Surrogate-model predictions

InGaZnO4 in P2/m, B on Zn's site next to Lu on Zn's site, an ordered alloy by ML-hybrid DFT (HSE06) -> E_bind for E_F at the CBM (energy cost of separating the pair) -0.05 eV
monoclinic ZrO2 in P21/c, Ca on Zr's site next to interstitial Ni by ML-predicted hybrid DFT (HSE06) -> E_bind for Ca_Zr′′ + Ni_i^{×} → (Ca_Zr–Ni_i)′′ (energy cost of separating the pair) 0.44 eV
alpha-quartz silica, F_i-Be_i pair by ML-predicted hybrid DFT (HSE06) -> E_bind for Be_i^{×} + F_i′ → (Be_i–F_i)′ (energy cost of separating the pair) 0.5 eV
monoclinic hafnium oxide in P21/c, O_i-Lu_Hf pair by estimated hybrid DFT (HSE06) -> E_bind for neutral pair from neutral constituents (energy cost of separating the pair) 1.04 eV
alpha-SnO in P4/nmm, Cl on O's site next to interstitial F by estimated hybrid DFT (HSE06) -> E_bind for E_F at midgap (energy cost of separating the pair) 0.53 eV
3C-SiC in F-43m, N on C's site next to interstitial F by surrogate hybrid DFT (HSE06) -> E_bind for N_C^{•} + F_i^{•} → (N_C–F_i)^{••} (energy cost of separating the pair) -0.24 eV
diamond cubic Si in Fd-3m, Ge on Si's site next to interstitial Ni by surrogate hybrid DFT (HSE06) -> E_bind for neutral pair from neutral constituents (energy cost of separating the pair) -0.07 eV
cuprite (cuprous oxide), N_O-F_O pair by surrogate hybrid DFT (HSE06) -> E_bind for E_F at the VBM (energy cost of separating the pair) 0.02 eV
C in Fd-3m, O on C's site next to interstitial Na by ML-hybrid DFT (HSE06) -> E_bind for neutral pair from neutral constituents (energy cost of separating the pair) 4.49 eV
sapphire (alumina), W_Al-Be_Al pair by ML-estimated hybrid DFT (HSE06) -> E_bind for Be_Al′ + W_Al^{••} → (Be_Al–W_Al)^{•} (energy cost of separating the pair) 1.18 eV
ordered Hf0.5Zr0.5O2 in Pc, Li_i-Mg_Zr pair, alloy in an ordered configuration by ML-estimated hybrid DFT (HSE06) -> E_bind for Fermi level at the host's own trapped hole's level (energy cost of separating the pair) 0.25 eV
bixbyite In2O3 in Ia-3, Zr on In's site next to interstitial Cu by ML-estimated hybrid DFT (HSE06) -> E_bind for Zr_In^{•} + Cu_i^{•} → (Zr_In–Cu_i)^{••} (energy cost of separating the pair) -0.23 eV